# ML estimates for known or invented materials (not calculations)

We ran ML-r2SCAN+rVV10 on tetragonal intermetallic Ba₂InAgBi₅ (P4/mmm, #123) and found that its color coordinate L* is 80.9.
When Sr8Mg5Cu5 (I4/m) is calculated with ML-DFT-r2SCAN, the color coordinate L* is 85.9.
When LaYRu4Si4 (P4/nmm) is calculated with ML-DFT-r2SCAN, the color coordinate L* is 71.8.
When rhombohedral Ag₃Hf₃S₈ (silver hafnium sulfide) (R3̄m, #166) is calculated with ML-DFT-r2SCAN, the color coordinate L* is 59.6.
We ran ML-DFT-r2SCAN on cubic intermetallic ZrRhIrGa (F4̄3m, #216) and found that its color coordinate L* is 72.0.
When monoclinic intermetallic CaCr₄Rh₄Au (C2/m, #12) is calculated with ML-DFT-r2SCAN, the color coordinate L* is 81.4.
We ran ML-DFT-r2SCAN on monoclinic intermetallic Ag₅Hf₂Ga₂ (C2/m, #12) and found that its color coordinate L* is 79.2.
When orthorhombic intermetallic La₃In₈Ag₈Sn₂₁ (Pmm2, #25) is calculated with ML-DFT-r2SCAN, the color coordinate L* is 87.1.
When rhombohedral Ga1 Sc4 Se1 Te2 (R3m, #160) is calculated with ML-r2SCAN+rVV10, the color coordinate L* is 67.4.
We ran ML-DFT-r2SCAN on tetragonal intermetallic SrMgPtSc₂ (I4̄m2, #119) and found that its color coordinate L* is 77.7.
We ran ML-DFT-r2SCAN on tetragonal Au14 B9 Ga7 Ir8 Rh1 (I4̄, #82) and found that its color coordinate L* is 78.1.
When orthorhombic Th₂FeRuC₂H₂ (Pmmm, #47) is calculated with ML-DFT-r2SCAN, the color coordinate L* is 74.7.
When La6BiSb7 (I4/mmm) is calculated with ML-r2SCAN+rVV10, the color coordinate L* is 69.5.
We ran ML-DFT-r2SCAN on cubic C1 N1 Sm6 Ta2 (Pm3̄m, #221) and found that its color coordinate L* is 78.7.
When monoclinic intermetallic RhPd₅Sc₆ (P2/m, #10) is calculated with ML-DFT-r2SCAN, the color coordinate L* is 70.5.
When rhombohedral intermetallic RhCo₂Zn₂ (R3̄m, #166) is calculated with ML-DFT-r2SCAN, the color coordinate L* is 82.4.
When tetragonal Co1 In2 Ir1 Sb2 Sm1 (I4̄m2, #119) is calculated with ML-DFT-r2SCAN, the color coordinate L* is 76.1.
We ran ML-DFT-r2SCAN on rhombohedral intermetallic YTaMn₄ (R3m, #160) and found that its color coordinate L* is 78.4.
When monoclinic Zr₂CrIrN₂ (zirconium chromium iridium nitride) (C2, #5) is calculated with ML-DFT-r2SCAN, the color coordinate L* is 76.0.
We ran ML-r2SCAN+rVV10 on trigonal CoMnSe₃ (cobalt manganese selenide) (P3̄, #147) and found that its color coordinate L* is 71.1.
When MnPd3As2 (Ibam) is calculated with ML-DFT-r2SCAN, the color coordinate L* is 75.6.
We ran ML-DFT-r2SCAN on monoclinic intermetallic Rh₈ZnGa₂ (C2/m, #12) and found that its color coordinate L* is 86.6.
We ran ML-DFT-r2SCAN on orthorhombic intermetallic LaNb₃Al (Cmme, #67) and found that its color coordinate L* is 81.0.
When monoclinic Y₃Al₂Ge₄ (yttrium aluminum germanide) (C2/m, #12) is calculated with ML-DFT-r2SCAN, the color coordinate L* is 76.9.